# Estimates from a network trained on simulations (not simulated directly)

Calculations on amorphous 24.2Al<sub>2</sub>O<sub>3</sub>·29.8ZrO<sub>2</sub>·27.3TiO<sub>2</sub>·18.6HfO<sub>2</sub> with ML-r2SCAN+rVV10 (remark: a learned potential made the glass) yield an elastic modulus (E) of 143 GPa.
With ML-r2SCAN+rVV10, we obtain for a-W<sub>0.61</sub>B<sub>0.32</sub>Al<sub>0.07</sub>O<sub>2.17</sub>N<sub>0.163</sub> (remark: a learned potential made the glass) an elastic modulus (E) of 43 GPa.
Calculations on a-Hf<sub>0.57</sub>Si<sub>0.27</sub>Nb<sub>0.16</sub>O<sub>0.976</sub>N<sub>0.736</sub> with ML-r2SCAN+rVV10 (remark: a learned potential made the glass) yield an elastic modulus (E) of 149 GPa.
Calculations on a-Sn<sub>58</sub>Al<sub>20</sub>Se<sub>22</sub> with ML-r2SCAN+rVV10 (remark: a learned potential made the glass) yield an elastic modulus (E) of 47 GPa.
With ML-r2SCAN+rVV10, we obtain for amorphous Sn87Ga13 oxide (remark: a learned potential made the glass) an elastic modulus (E) of 130 GPa.
With ML-r2SCAN+rVV10, we obtain for a-Ge<sub>41</sub>Sb<sub>18</sub>S<sub>41</sub> (remark: a learned potential made the glass) an elastic modulus (E) of 36 GPa.
With ML-r2SCAN, we obtain for amorphous Fe<sub>80</sub>Ta<sub>7</sub>B<sub>13</sub> alloy (remark: a learned potential made the glass; the modulus is about 15% above a fully relaxed glass's) an elastic modulus (E) of 160 GPa.
With ML-r2SCAN+rVV10, we obtain for a-Ge<sub>26</sub>Sb<sub>15</sub>Se<sub>50</sub>S<sub>9</sub> (remark: a learned potential made the glass) an elastic modulus (E) of 20 GPa.
With ML-r2SCAN+rVV10, we obtain for amorphous Mo55Te45 oxide (remark: a learned potential made the glass) an elastic modulus (E) of 46 GPa.
With ML-r2SCAN, we obtain for amorphous Co42Al49W9 (remark: a learned potential made the glass; the modulus is about 15% above a fully relaxed glass's) an elastic modulus (E) of 161 GPa.
With ML-r2SCAN+rVV10, we obtain for amorphous Mg47W44Sc9 oxide (remark: a learned potential made the glass) an elastic modulus (E) of 70 GPa.
Calculations on a-Si<sub>45</sub>N<sub>24</sub>H<sub>31</sub> (density 2.178 g/cm³) with ML-r2SCAN+rVV10 (remark: a learned potential made the glass) yield an elastic modulus (E) of 94 GPa.
Calculations on amorphous In44Zn32Ag24 oxide with ML-r2SCAN+rVV10 (remark: a learned potential made the glass) yield an elastic modulus (E) of 88 GPa.
Calculations on amorphous 85.7ZrO<sub>2</sub>·9.9Al<sub>2</sub>O<sub>3</sub>·4.4TiO<sub>2</sub> with ML-r2SCAN+rVV10 (remark: a learned potential made the glass) yield an elastic modulus (E) of 141 GPa.
With ML-r2SCAN+rVV10, we obtain for a-Mg<sub>0.73</sub>Sr<sub>0.27</sub>O<sub>0.419</sub>N<sub>0.387</sub> (remark: a learned potential made the glass) an elastic modulus (E) of 83 GPa.
With ML-r2SCAN+rVV10, we obtain for amorphous 37.3ZnO·33.2HfO<sub>2</sub>·25.9ZrO<sub>2</sub>·3.6In<sub>2</sub>O<sub>3</sub> (remark: a learned potential made the glass) an elastic modulus (E) of 122 GPa.
With ML-r2SCAN, we obtain for amorphous Y<sub>50</sub>Co<sub>12</sub>W<sub>7</sub>B<sub>31</sub> alloy (remark: a learned potential made the glass; the modulus is about 15% above a fully relaxed glass's) an elastic modulus (E) of 64 GPa.
Calculations on amorphous 75.4SiO<sub>2</sub>·19.9BaO·4.7B<sub>2</sub>O<sub>3</sub> with ML-r2SCAN+rVV10 (remark: a learned potential made the glass) yield an elastic modulus (E) of 52 GPa.
With ML-r2SCAN, we obtain for amorphous Fe<sub>60</sub>Co<sub>21</sub>Hf<sub>11</sub>B<sub>8</sub> alloy (remark: a learned potential made the glass; the modulus is about 15% above a fully relaxed glass's) an elastic modulus (E) of 144 GPa.
Calculations on amorphous S66Zn15Sn12Si7 oxide with ML-r2SCAN+rVV10 (remark: a learned potential made the glass) yield an elastic modulus (E) of 49 GPa.
Calculations on a-Mg<sub>71</sub>In<sub>20</sub>Se<sub>9</sub> with ML-r2SCAN+rVV10 (remark: a learned potential made the glass) yield an elastic modulus (E) of 43 GPa.
Calculations on amorphous Ni<sub>86</sub>Ta<sub>8</sub>Hf<sub>6</sub> alloy with ML-r2SCAN (remark: a learned potential made the glass; the modulus is about 15% above a fully relaxed glass's) yield an elastic modulus (E) of 132 GPa.
With ML-r2SCAN+rVV10, we obtain for a-Si<sub>23</sub>Sb<sub>22</sub>Te<sub>45</sub>Se<sub>10</sub> (remark: a learned potential made the glass) an elastic modulus (E) of 19 GPa.
Calculations on a-Ge<sub>37</sub>Te<sub>35</sub>Se<sub>28</sub> with ML-r2SCAN+rVV10 (remark: a learned potential made the glass) yield an elastic modulus (E) of 21 GPa.
Calculations on a-In<sub>15</sub>Ge<sub>18</sub>Se<sub>67</sub> with ML-r2SCAN+rVV10 (remark: a learned potential made the glass) yield an elastic modulus (E) of 21 GPa.
Calculations on amorphous Zr72Bi28 oxide with ML-r2SCAN+rVV10 (remark: a learned potential made the glass) yield an elastic modulus (E) of 103 GPa.
With ML-r2SCAN+rVV10, we obtain for a-Bi<sub>18</sub>B<sub>45</sub>C<sub>37</sub> (density 2.679 g/cm³) (remark: a learned potential made the glass) an elastic modulus (E) of 225 GPa.
Calculations on a-Ti<sub>13</sub>Si<sub>11</sub>B<sub>76</sub> (density 2.672 g/cm³) with ML-r2SCAN+rVV10 (remark: a learned potential made the glass) yield an elastic modulus (E) of 314 GPa.
With ML-r2SCAN+rVV10, we obtain for amorphous 55La<sub>2</sub>O<sub>3</sub>·45Ta<sub>2</sub>O<sub>5</sub> (remark: a learned potential made the glass) an elastic modulus (E) of 85 GPa.
Calculations on amorphous 76.5SnO<sub>2</sub>·13La<sub>2</sub>O<sub>3</sub>·10.5Ga<sub>2</sub>O<sub>3</sub> with ML-r2SCAN+rVV10 (remark: a learned potential made the glass) yield an elastic modulus (E) of 112 GPa.
With ML-r2SCAN+rVV10, we obtain for amorphous 63.4SiO<sub>2</sub>·29GeO<sub>2</sub>·7.5K<sub>2</sub>O (remark: a learned potential made the glass) an elastic modulus (E) of 50 GPa.
With ML-r2SCAN, we obtain for a-Ni<sub>49</sub>Ga<sub>10</sub>B<sub>41</sub> (remark: a learned potential made the glass; the modulus is about 15% above a fully relaxed glass's) an elastic modulus (E) of 163 GPa.